Sr(111) on Ca-ended CaSnO3(010) (orthorhombic perovskite structure) / ML-r2SCAN+rVV10 (remark: this method failed a lab check) / ideal work of separation (W_sep) 1.17 J m-2
SrS2 (001) on NaF (100) / ML-r2SCAN+rVV10 (remark: this method failed a lab check) / separation work 0.17 J m-2
Ti4Mn2Cd5Rh12 (No. 58) / ML-r²SCAN / estimated band-gap energy 0.00 eV
Ca5Sn2As6 (No. 55), As-on-Sn antisite defect (As_Sn) / ML-r2SCAN+rVV10 with HSE06 band edges (remark: further charges may be stable) / (+/0) CTL above the VBM 0.32 eV
CaHfF6 (No. 67) / ML-r²SCAN / bulk modulus 90 GPa
Fe (110) on SrSnO3 (001) / ML-r2SCAN+rVV10 (remark: this method failed a lab check) / separation work 2.62 J m-2
Sc3NbFe6Al2 (No. 156) / ML-r²SCAN / bulk modulus 116 GPa
TiAl3 (001)/AlSb (110) Schottky contact / ML-r2SCAN+rVV10 with HSE06 band edges (remark: this method failed a lab check) / n-SBH 0.93 eV
AlSb0.875As0.125/Ga0.3125Al0.6875As, strained to GaSb (110) / ML-HSE06+SOC (remark: this method failed a lab check) / conduction-band offset (Al0.6875Ga0.3125As minus AlAs0.125Sb0.875) -0.77 eV
LaNi2P4 (No. 139) / ML-r²SCAN / bulk modulus 123 GPa
CaAl2Ge2O8 (No. 2), neutral missing Ge atom (v_Ge), Ge-rich regime / ML-r2SCAN+rVV10 / formation energy E_f 9.96 eV
LiLuP4O12 (P21/c) / ML-r²SCAN / mh 20.3 mₑ
Fe0.65B0.28P0.07 glass / ML-r²SCAN (remark: a learned potential made the glass) / density (d) 6.94 g/cc
R-3m PtCoO2(0001) on P63/mmc MoSe2(0001) / ML-r2SCAN+rVV10 (remark: this method failed a lab check) / separation work 2.08 J m-2
In0.25Al0.25Ga0.5As/Al0.6875In0.3125Sb, strained to AlSb (001) / ML-HSE06+SOC (remark: this method failed a lab check) / valence-band offset (In0.25Al0.25Ga0.5As minus In0.3125Al0.6875Sb) -0.19 eV
CuHg2BSe4 (No. 121) / ML-r²SCAN / electron effective mass 0.068 mₑ
monoclinic MoO2 (010)/MgBr2 (0001) Schottky contact / ML-r2SCAN+rVV10 with HSE06 band edges (remark: this method failed a lab check) / n-SBH 3.54 eV
V2NiPt3 (No. 25) / ML-r²SCAN / ωp 3.80 eV
Mn3Zn2Hg3O8 (No. 1), (11-1)-oriented surface, from the bulk band edges / ML-HSE / ionization potential 5.85 eV
glassy Zr-Lu-O-N (cation ratio Zr:Lu = 60:40, N/(N+O) = 0.5) / ML-r2SCAN+rVV10 (remark: a learned potential made the glass) / formation energy E_f -2.67 eV atom⁻¹
ZnFeGeO4 (No. 91) / ML-r2SCAN and HSE06 / εs 10.5
MoSi2 (101) on HfSiO4 (100) / ML-r2SCAN+rVV10 (remark: this method failed a lab check) / separation work 0.97 J m-2
Na2SnBr4 (No. 130), (001)-oriented surface / ML-r²SCAN / E_surf 0.12 J m-2
Ba2GdCu5S6 (No. 12), F on the S site (F_S) / ML-HSE (remark: further charges may be stable) / (0/-) CTL above the VBM 1.77 eV
Nb2O5 (C2/c), interstitial H, in the growth that favours it most / ML-r2SCAN with HSE06 band edges (remark: further charges may be stable) / formation energy with the Fermi level at midgap -0.58 eV
Ta3Mn3AlZn6N13 (P2/m) / ML-HSE / estimated band-gap energy 0.28 eV
KIn2AsSe2 (No. 160) / ML-r2SCAN+rVV10 / E_form -0.81 eV atom⁻¹
BaEu2 (No. 98), S on the Eu site (S_Eu), under the most favorable growth conditions for the defect / ML-r2SCAN with HSE06 band edges (remark: further charges may be stable) / formation energy with the Fermi level at midgap 1.51 eV
Co2SbAsO8 (No. 146) / ML-r²SCAN / electronic contribution to the dielectric constant from r2SCAN 6.40
RhZnAl2 (No. 67), (110)-oriented surface / ML-RPBE / adsorption energy of atomic nitrogen at the GGA-RPBE level -0.16 eV
ZrHfN2 (No. 123), one hafnium and one zirconium atom with their lattice sites swapped, charge: 0 / ML-r²SCAN / site-exchange energy for two neighboring atoms -0.22 eV
MgCu2-type BaPt2, (100)-oriented surface / ML-r²SCAN / E_surf 0.95 J m-2